Estimated by a model fitted to DFT

Crystal & Symmetry & Case & Theory & Remark & Result \\
\hline
zincite (zinc(II) oxide) & - & Si-Be pair (SiO–BeZn) & ML-predicted hybrid DFT (HSE06) & shallow levels aren't counted & (+2/+1) level relative to the valence band maximum 1.23 eV \\
4H-SiC & P63mc & vanadium (V, which isn't a vacancy) on C's site next to interstitial vanadium (V, which isn't a vacancy) & estimated hybrid DFT (HSE06) & shallow levels aren't counted & (+3/+2) level relative to the valence band maximum 0.73 eV \\
m-hafnium dioxide & - & Mn-Ba pair (Mn$_\text{i}$–Ba$_\text{Hf}$) & ML-estimated hybrid DFT (HSE06) & shallow levels aren't counted & (0/-1) level relative to the valence band maximum 3.27 eV \\
alpha-gallium(III) nitride & - & Ga-F pair (Ga$_\text{i}$–F$_\text{N}$) & ML-estimated hybrid DFT (HSE06) & shallow levels aren't counted & (+3/+1) level relative to the valence band maximum 1.95 eV \\